ML estimates (not simulated directly)

1. Ba<sub>2</sub>DyTaO<sub>6</sub> (P2<sub>1</sub>/c): ML-r2SCANh static dielectric constant 33.8